{"formula": "amorphous La47Al39Si14 oxide", "xc": "an ML model of a learned potential", "density [g/cm^3]": 4.65}
{"formula": "ordered In0.5Al0.5N", "sg": "Pmc21, orthorhombic", "case": "carbon on the nitrogen site", "xc": "ML-HSE06", "remark": "further charges may be stable", "charge-state transition level (+1/0) referenced to the VBM [eV]": 0.43}
{"formula": "CaNiGa2O6", "sg": "Cmcm", "xc": "ML-r²SCAN", "elastic shear modulus [GPa]": 61}
{"formula": "Co4Al2O9", "sg": "P-3c1, trigonal", "xc": "ML-r²SCAN", "bulk elastic modulus [GPa]": 273}